Estimated by a model fitted to DFT

When trirutile ZnSb2O6(100) with a cubic MgAg(100) overlayer is calculated with ML-estimated r2SCAN+rVV10 (remark: this method failed a lab check: work of separation), the work of separation W_sep is 3.1 J m-2. When rhombohedral AgScO2(0001) with a tetragonal TiAl3(001) overlayer is calculated with ML-estimated r2SCAN+rVV10 (remark: this method failed a lab check: work of separation), the work of separation W_sep is 2.4 J m-2. We ran ML-estimated r2SCAN+rVV10 on trigonal Ni2In3(01-11) with an A15 Cr3Si(100) overlayer and found that its work of separation W_sep is 2.9 J m-2. We ran ML-estimated r2SCAN+rVV10 on B2 NdCd(110) with a rhombohedral MoB2(01-12) overlayer and found that its work of separation W_sep is 2.8 J m-2. When Cc Cu2GeS3(010) on F-43m CdTe(110) is calculated with ML-estimated r2SCAN+rVV10, the work of separation W_sep is 0.4 J m-2. When pyrochlore La2Sn2O7(100) with an orthorhombic GeS(001) overlayer is calculated with ML-estimated r2SCAN+rVV10, the work of separation W_sep is 1.7 J m-2. We ran ML-estimated r2SCAN+rVV10 on hexagonal Zr(0001) with an orthorhombic Ir3Si4(100) overlayer and found that its work of separation W_sep is 4.2 J m-2. We ran ML-estimated r2SCAN+rVV10 on hexagonal Si3N4(10-10) with a tetragonal CuAl2(101) overlayer (remark: this method failed a lab check: work of separation) and found that its work of separation W_sep is 2.3 J m-2. We ran ML-estimated r2SCAN+rVV10 on trigonal SiTe2(01-11) with a face-centered cubic Pb(111) overlayer and found that its work of separation W_sep is 0.6 J m-2. When orthorhombic ZnGeN2(010) with a cubic YB12(100) overlayer is calculated with ML-estimated r2SCAN+rVV10 (remark: this method failed a lab check: work of separation), the work of separation W_sep is 3.5 J m-2. When rhombohedral LaAlO3(0001) with an InSe(0001) [P63/mmc] overlayer is calculated with ML-estimated r2SCAN+rVV10, the work of separation W_sep is 0.3 J m-2. We ran ML-estimated r2SCAN+rVV10 on cubic PdCu3(111) with a hexagonal YCu5(0001) overlayer and found that its work of separation W_sep is 3.5 J m-2. When cubic La(110) with a C49 ZrSi2(021) overlayer is calculated with ML-estimated r2SCAN+rVV10, the work of separation W_sep is 2.7 J m-2. When monoclinic ZnSiO3(110) with a B2 HoHg(100) overlayer is calculated with ML-estimated r2SCAN+rVV10 (remark: this method failed a lab check: work of separation), the work of separation W_sep is 2.6 J m-2. When tetragonal Hf2Si(211) with a hexagonal Ru(10-11) overlayer is calculated with ML-estimated r2SCAN+rVV10, the work of separation W_sep is 5.2 J m-2. We ran ML-estimated r2SCAN+rVV10 on rhombohedral TlBiS2(10-14) with a rhombohedral Ni3Se2(01-12) overlayer (remark: this method failed a lab check: work of separation) and found that its work of separation W_sep is 0.4 J m-2.